amorphous Sb59Ti30Sc11 oxynitride with 22% N by ML-DFT (r2SCAN) (remark: a learned potential made the glass) -> estimated bandgap with tail states 2.14 eV
glassy germanium-arsenic-antimony-selenium (14 at.% Ge, 26 at.% As, 6 at.% Sb and 54 at.% Se) by ML-r²SCAN+D3 (remark: a learned potential made the glass) -> estimated band gap (tail states excluded) 1.65 eV
glassy Al25.9Ga15.2O52.9N5.9 by ML-hybrid DFT (HSE06) (remark: a learned potential made the glass) -> estimated bandgap with tail states 4.06 eV
amorphous As33S67 by ML-hybrid DFT (HSE06) (remark: a learned potential made the glass) -> estimated band gap (tail states excluded) 2.77 eV
amorphous 49La2O3–43.3Y2O3–7.7MgO (mol%) by ML-DFT (r2SCAN) (remark: a learned potential made the glass) -> estimated bandgap with tail states 3.77 eV
amorphous Ge14Ga57S29 by ML-hybrid DFT (HSE06) (remark: a learned potential made the glass) -> estimated band gap (tail states excluded) 2.02 eV
amorphous Si29Ge6Se65 by ML-hybrid DFT (HSE06) (remark: a learned potential made the glass) -> estimated band gap (tail states excluded) 2.79 eV
glassy Si32.4Al4O48.9N14.6 by ML-DFT (r2SCAN) (remark: a learned potential made the glass) -> estimated bandgap with tail states 4.03 eV